# ML estimates for real and hypothetical materials (not first-principles results)

With ML-r2SCAN+rVV10 with HSE06 band edges, we obtain for CuPd(110) on top of rock salt-structured KBr(001) a Schottky barrier to the conduction band of 2.36 eV.

Calculations on TiN(001) on top of SrO-ended cubic perovskite-structured SrTiO$_{3}$(001) with ML-r2SCAN+rVV10 with HSE06 band edges yield a Schottky barrier to the conduction band of 0.08 eV.

With ML-r2SCAN+rVV10 with HSE06 band edges, we obtain for Re(0001) on top of rock salt-structured NaF(001) a Schottky barrier to the conduction band of 4.17 eV.

Calculations on Al3Sc(111) on Sr-ended SrZrO3(101) (orthorhombic perovskite structure) with ML-r2SCAN+rVV10 with HSE06 band edges yield a Schottky barrier to the conduction band of 1.03 eV.